Formula & Space group & Functional & Daylight through a 10 nm film [%] \\
\hline
cubic Rh$_{2}$ZnSi & Fm$\bar{3}$m & ML-r2SCAN meta-GGA & 29.7 \\
tetragonal ZrFe$_{2}$Ge$_{2}$ & I4/mmm & ML-r2SCAN meta-GGA & 27.3 \\
tetragonal Pd$_{4}$Ag$_{5}$Ga & P4/mmm & ML-r2SCAN meta-GGA & 32.5 \\
monoclinic Sc$_{4}$PtCu$_{3}$ & C2/m & ML-r2SCAN meta-GGA & 42.7 \\
tetragonal MgPd$_{6}$Rh$_{2}$ & I4/m & ML-r2SCAN meta-GGA & 19.8 \\
cubic ordered Sc$_{3}$Al$_{1.5}$Ga$_{1.5}$AgGe$_{2}$ & F$\bar{4}$3m & ML-r2SCAN meta-GGA & 20.1 \\
orthorhombic Mo$_{2}$Au$_{8}$In & Immm & ML-r2SCAN meta-GGA & 20.1 \\
monoclinic Hf$_{12}$Mn$_{2}$GaSi$_{3}$ & C2/m & ML-r2SCAN meta-GGA & 22.9 \\
La$_3$Mn$_4$Si$_4$Y & P4mm, #99 & ML-r2SCAN meta-GGA & 25.1 \\
monoclinic W$_{2}$Pt$_{6}$Rh & C2/m & ML-r2SCAN meta-GGA & 10.9 \\
hexagonal NdPdAu & P$\bar{6}$2m & ML-r2SCAN meta-GGA & 32.7 \\
monoclinic Cu$_{2}$Bi$_{25}$Te$_{2}$S$_{14}$ & C2/m & ML-r²SCAN+rVV10 & 23.2 \\
Ti2Ni2Sn & P42/mnm & ML-r2SCAN meta-GGA & 16.6 \\
Y2GaIn & Fm-3m & ML-r2SCAN meta-GGA & 17.3 \\
orthorhombic LaY$_{5}$As$_{3}$ & Cmcm & ML-r2SCAN meta-GGA & 45.1 \\
rhombohedral SrSc$_{3}$Al$_{8}$Ni$_{2}$Pt$_{6}$ & R$\bar{3}$m & ML-r2SCAN meta-GGA & 32.5 \\
tetragonal NiRh$_{2}$S & P4/mmm & ML-r2SCAN meta-GGA & 16.1 \\
cubic Rh$_{3}$Al & Pm$\bar{3}$n & ML-r2SCAN meta-GGA & 14.7 \\
tetragonal Pd$_{4}$IrIn$_{5}$ & P4/mmm & ML-r2SCAN meta-GGA & 43.6 \\
monoclinic Y$_{9}$Te$_{4}$Au$_{2}$S$_{2}$ & Pm & ML-r²SCAN+rVV10 & 51.3 \\
tetragonal YRu$_{4}$B$_{4}$ & P4$_{2}$/n & ML-r2SCAN meta-GGA & 19.3 \\
Ca2RhPt4Sb3 & P-4m2 & ML-r2SCAN meta-GGA & 34.7 \\
Th6GaCu2Pt & C2/m & ML-r2SCAN meta-GGA & 19.0 \\
Mo2Ni6Rh & C2/m & ML-r2SCAN meta-GGA & 8.74 \\